Estimates for ideal, clean interfaces

According to ML-r²SCAN+rVV10, a NiGe(101) [Pnma]/BaTiSi3O9(0001) [P-6c2] junction (remark: this method failed a lab check: work of separation) has an ideal work of separation of 1.1 J m-2.
According to ML-r²SCAN+rVV10, a HoTl(100) [Pm-3m]/Th(100) [Fm-3m] junction has an ideal work of separation of 2.3 J m-2.
According to ML-r²SCAN+rVV10, a CaMg2Sb2(0001) [P-3m1]/Sr2NBr(0001) [R-3m] junction has an ideal work of separation of 0.4 J m-2.
At the ML-r²SCAN+rVV10 level, Ni(111) on KBr(110) (rock salt structure) (remark: this method failed a lab check: a work of adhesion's change between two substrates) shows an ideal work of separation of 0.5 J m-2.
At the ML-r²SCAN+rVV10 level, P63/mmc Ti(0001) on P4/mbm Hf3Ge2(100) shows an ideal work of separation of 4 J m-2.
At the ML-r²SCAN+rVV10 level, a ScGe2(001) [Cmcm]/AlGaN2(010) [Pmc21] [wurtzite (10-10)] junction (remark: this method failed a lab check: work of separation) shows an ideal work of separation of 1.8 J m-2.
At the ML-r²SCAN+rVV10 level, an AlGaN2(010) [Pmc21] [wurtzite (10-10)]/CaPtO3(010) [Cmcm] junction shows an ideal work of separation of 1.2 J m-2.
At the ML-r²SCAN+rVV10 level, a CoGa(110) [Pm-3m]/MoP(10-10) [P-6m2] junction shows an ideal work of separation of 2.7 J m-2.